Machine-learning estimates, not calculations

crystal; method; remark; result
hexagonal Ti3Se4 (10-10) on a monoclinic HgCdO2 (11-1) substrate; surrogate r2SCAN+rVV10; this method failed a lab check: work of separation; work of interfacial separation 1.62 J m⁻²
Pm-3m HoRh(110) on P63/mmc MoSe2(0001); surrogate r2SCAN+rVV10; this method failed a lab check: work of separation; work of interfacial separation 1.22 J m⁻²
Pm-3m LaCd(110) on I4/mmm In(110); surrogate r2SCAN+rVV10; -; work of interfacial separation 1.74 J m⁻²
cubic Al (110) on a tetragonal MgSiAs2 (110) substrate; surrogate r2SCAN+rVV10; this method failed a lab check: work of separation; work of interfacial separation 1.03 J m⁻²
P-6m2 MoP(10-10) on F-43m CuBr(100); surrogate r2SCAN+rVV10; this method failed a lab check: work of separation; work of interfacial separation 0.91 J m⁻²
cubic LiTl (110) on a cubic ZnSe (110) substrate; surrogate r2SCAN+rVV10; this method failed a lab check: work of separation; work of interfacial separation 0.73 J m⁻²
rhombohedral Y2C (0001) on a tetragonal MoB (001) substrate; surrogate r2SCAN+rVV10; -; work of interfacial separation 3.48 J m⁻²
hexagonal ZnO (10-10) on a trigonal BeF2 (10-10) substrate; surrogate r2SCAN+rVV10; -; work of interfacial separation 1.68 J m⁻²
hexagonal Lu (0001) on a rhombohedral LiRhO2 (10-14) substrate; surrogate r2SCAN+rVV10; this method failed a lab check: work of separation; work of interfacial separation 4.56 J m⁻²
cubic YRh2 (100) on a tetragonal Fe2B (211) substrate; surrogate r2SCAN+rVV10; -; work of interfacial separation 3.44 J m⁻²
cubic Au (110) on an orthorhombic PdS2 (001) substrate; surrogate r2SCAN+rVV10; this method failed a lab check: work of separation; work of interfacial separation 0.99 J m⁻²
Cmcm TiSi2(010) on I41/amd ScVO4(101); surrogate r2SCAN+rVV10; this method failed a lab check: work of separation; work of interfacial separation 1.86 J m⁻²
Pnma Pt2Ge3(100) on P63/m Nb3S4(10-10); surrogate r2SCAN+rVV10; -; work of interfacial separation 1.8 J m⁻²
monoclinic Cu6Sn5 (100) on a monoclinic HfTe3 (001) substrate; surrogate r2SCAN+rVV10; -; work of interfacial separation 0.74 J m⁻²
Pd (111)/rhombohedral oxyfluoride-structured YOF (0001); surrogate r2SCAN+rVV10; this method failed a lab check: a work of adhesion's change between two substrates; work of separation (WoS) 0.62 J m⁻²
R-3m Sb(0001) on Im-3m W(110); surrogate r2SCAN+rVV10; -; work of interfacial separation 1.89 J m⁻²